Machine-learning estimates (not simulated directly).

cubic CdS(110) on orthorhombic InI(001) by ML-r2SCAN+rVV10 with HSE06 band edges -> hole barrier from CdS into InI -1.23 eV
chalcopyrite CaGeN2(110) on cubic Lu2O3(100) by ML-r2SCAN+rVV10 with HSE06 band edges -> hole barrier from CaGeN2 into Lu2O3 1.73 eV
monoclinic Zn3Mo2O9(001) on α-CdP2(010) by ML-r2SCAN+rVV10 with HSE06 band edges -> hole barrier from Zn3Mo2O9 into CdP2 -2.52 eV
tetragonal CuInS2(101) on orthorhombic Gd3NbO7(010) by ML-r2SCAN+rVV10 with HSE06 band edges (remark: 4f levels left out) -> hole barrier from CuInS2 into Gd3NbO7 1.53 eV
monoclinic BaTi2O5(001) on half-Heusler TmNiSb(110) by ML-r2SCAN+rVV10 with HSE06 band edges (remark: 4f levels left out) -> hole barrier from BaTi2O5 into TmNiSb -3.54 eV
Fm-3m RbCl(110) on P42/nmc Zn3P2(001) by ML-r2SCAN+rVV10 with HSE06 band edges -> hole barrier from RbCl into Zn3P2 -4.61 eV
cubic C(111) on cubic InP(100) by ML-r2SCAN+rVV10 with HSE06 band edges -> hole barrier from C into InP -0.47 eV
trigonal SrMg2Sb2(0001) on trigonal CaMg2As2(0001) by ML-r2SCAN+rVV10 with HSE06 band edges -> hole barrier from SrMg2Sb2 into CaMg2As2 0.19 eV
rhombohedral InSe(0001) on cubic Cu3TaSe4(100) by ML-r2SCAN+rVV10 with HSE06 band edges -> hole barrier from InSe into Cu3TaSe4 -0.51 eV
α-GaGeTe(0001) on rhombohedral MgAl2Se4(0001) by ML-r2SCAN+rVV10 with HSE06 band edges -> hole barrier from GaGeTe into MgAl2Se4 0.66 eV
P-3m1 Mg3Sb2(0001) on Pm-3m BaZrO3(100) by ML-r2SCAN+rVV10 with HSE06 band edges -> hole barrier from Mg3Sb2 into BaZrO3 4.10 eV
tetragonal ZnCN2(110) on tetragonal HfO2(001), fit 2 by ML-r2SCAN+rVV10 with HSE06 band edges -> hole barrier from ZnCN2 into HfO2 1.60 eV
orthorhombic GeS(100) on wurtz-stannite AgCd2GaS4(100) by ML-r2SCAN+rVV10 with HSE06 band edges -> hole barrier from GeS into AgCd2GaS4 1.15 eV
rhombohedral InGaZnO4(11-20) on orthorhombic Si2N2O(110) by ML-r2SCAN+rVV10 with HSE06 band edges -> hole barrier from InGaZnO4 into Si2N2O -0.58 eV
hexagonal BeO(10-10) on cubic GaAs(100) by ML-r2SCAN+rVV10 with HSE06 band edges -> hole barrier from BeO into GaAs -4.49 eV
monoclinic HfZrO4(001) [ferroelectric hafnia (100)] on cubic Rb2Se(110) by ML-r2SCAN+rVV10 with HSE06 band edges -> hole barrier from HfZrO4 into Rb2Se -2.28 eV
cubic K2Se(111) on tetragonal Ga2AsP(112) [zincblende (110)] by ML-r2SCAN+rVV10 with HSE06 band edges -> hole barrier from K2Se into Ga2AsP 0.72 eV
orthorhombic InS(010) on antifluorite Li2O(111) by ML-r2SCAN+rVV10 with HSE06 band edges -> hole barrier from InS into Li2O -1.01 eV
spinel Mg2GeO4(110) on orthorhombic ZrGeTe4(010) by ML-r2SCAN+rVV10 with HSE06 band edges -> hole barrier from Mg2GeO4 into ZrGeTe4 -3.61 eV
orthorhombic PtF4(010) on cubic SrF2(110), fit 2 by ML-r2SCAN+rVV10 with HSE06 band edges -> hole barrier from PtF4 into SrF2 -0.47 eV
cubic CdTe(110) on orthorhombic HfGeTe4(010) by ML-r2SCAN+rVV10 with HSE06 band edges -> hole barrier from CdTe into HfGeTe4 -0.64 eV
P63/mmc LiO(0001) on P42/mnm SnO2(101) by ML-r2SCAN+rVV10 with HSE06 band edges -> hole barrier from LiO into SnO2 2.22 eV
cubic SrN2O6(111) on tetragonal KN3(100) by ML-r2SCAN+rVV10 with HSE06 band edges -> hole barrier from SrN2O6 into KN3 -2.83 eV
rhombohedral KNdS2(0001) on chalcopyrite CuAlTe2(110), fit 2 by ML-r2SCAN+rVV10 with HSE06 band edges (remark: 4f levels left out) -> hole barrier from KNdS2 into CuAlTe2 1.11 eV